Task: estimate the ML-r²SCAN+rVV10 result for Ti0.57Zr0.18Ta0.14W0.11Ox glass (remark: a learned potential made the glass).
Answer: Young's modulus 106 GPa